Calculated results with some random noise added

Q: What does approximate HSE06 give for the V_Ge-Li_i pair in germanium (remark: the atom fills the vacancy)?
A: The binding energy, neutral complex from neutral partners is 1.51 eV.

Task: estimate the approximate HSE06 result for a Na interstitial beside an Au_Si substitution in silicon.
Answer: pair binding energy for a Fermi level at the valence band's top 0.32 eV

Task: estimate the approximate HSE06 result for La on Zr's site next to interstitial H in HfZrO4 (Pc) (an ordered alloy).
Answer: fixed-charge binding energy (q = -2) 0.04 eV

Task: estimate the approximate HSE06 result for a complex of F substituting for O and a missing O atom in quartz-type GeO2.
Answer: equilibrium binding energy at mid-gap 0.49 eV

Q: What does approximate HSE06 give for the 1NN complex of one Cl atom in place of a host Se atom with a single Zn vacancy in zinc-blende ZnSe (F-43m)?
A: The binding energy (positive if they attract) (Fermi level at mid-gap) is 1.47 eV.

Q: What does approximate HSE06 give for Zn at a site normally held by In immediately neighbouring F substituting for O in bixbyite In2O3 (Ia-3)?
A: The binding energy with pair and constituents neutral is 2.54 eV.

Q: What does approximate HSE06 give for substitutional Al on the Y site as a nearest neighbour of an empty Y lattice site in bixbyite Y2O3 (remark: the host may rearrange around Al_Y–v_Y(0))?
A: The stabilization energy of the pair in Al_Y(0) + v_Y(0) → Al_Y–v_Y(0) is 1.35 eV.

Task: estimate the approximate HSE06 result for one Al atom in place of a host Si atom directly beside Hf occupying one Si site in β-Si3N4 (P63/m) (remark: some electrons of Al_Si–Hf_Si(-2) may be the host's own).
Answer: binding energy (attraction positive) for Al_Si(-1) + Hf_Si(-1) → Al_Si–Hf_Si(-2) -0.54 eV

Task: estimate the approximate HSE06 result for the N_P-V_In pair in zinc-blende InP (remark: N_P–v_In can rearrange into a lower defect; v_In can rearrange into a lower defect).
Answer: association energy for N_P(0) + v_In(-2) → N_P–v_In(-2) 0.15 eV

Q: What does approximate HSE06 give for C on O's site next to Ti on Zr's site in monoclinic ZrO2 (P21/c) (remark: some electrons of C_O–Ti_Zr(-3) may be the host's own)?
A: The binding energy with the Fermi level at the conduction band's bottom is -1.02 eV.

Task: estimate the approximate HSE06 result for the 1NN complex of N occupying one O site with an empty O lattice site in alpha-quartz SiO2 (P3221) (remark: N_O–v_O(+1) has rearranged away from the named sites).
Answer: binding energy of the pair in charge state +1 3.15 eV

Q: What does approximate HSE06 give for La on the Zr site beside La in place of one Zr atom in ZrSiO4 (I41/amd)?
A: The binding energy evaluated at the valence band's top is 0.33 eV.

Q: What does approximate HSE06 give for the Al-on-Hf substitution directly beside Cu at an interstitial site in monoclinic HfO2?
A: The fixed-charge binding energy (q = -2) is -0.11 eV.

Task: estimate the approximate DFT-HSE06 result for a Cl substitutional on C adjacent to a vanadium substitutional on Si in 4H-SiC.
Answer: complex binding energy (energy cost of separating the pair) for neutral pair from neutral constituents 1.96 eV

Task: estimate the approximate HSE06 result for the first-neighbour pair formed by Ga on the Al sublattice and N at a site normally held by O in alpha-Al2O3.
Answer: binding energy of the neutral pair -0.16 eV

Task: estimate the approximate HSE06 result for the Mn_Ga-P_N complex in wurtzite GaN (P63mc).
Answer: pair binding energy at total charge -1 0.35 eV

Task: estimate the approximate HSE06 result for a single C atom replacing N directly beside a single Al vacancy in wurtzite AlN (remark: C_N–v_Al(+4) can rearrange into a lower defect; C_N–v_Al(+4) may not be converged; C_N–v_Al can rearrange into a lower defect; v_Al can rearrange into a lower defect).
Answer: binding energy (positive if they attract) (C_N(+3) + v_Al(+1) → C_N–v_Al(+4)) 7.25 eV

Q: What does approximate HSE06 give for the nearest-neighbour pair of a vacant Al site and Te substituting for As in zinc-blende AlAs (F-43m) (remark: v_Al can rearrange into a lower defect)?
A: The binding energy (positive if they attract) (Fermi level at mid-gap) is 1.49 eV.

Q: What does approximate HSE06 give for a vacancy of In next to interstitial H in InGaZnO4 (P2/m) (an ordered alloy)?
A: The energy lowering upon pairing, v_In(-3) + H_i(+1) → v_In–H_i(-2) is 2.19 eV.

Task: estimate the approximate HSE06 result for Be on Ga's site next to Cu on Ga's site in zinc-blende GaAs.
Answer: binding energy for E_F pinned at the conduction band's bottom -0.89 eV

Q: What does approximate HSE06 give for the C_S-V_S pair in 2H-MoS2?
A: The binding energy (positive if they attract) (C_S(-1) + v_S(0) → C_S–v_S(-1)) is 0.98 eV.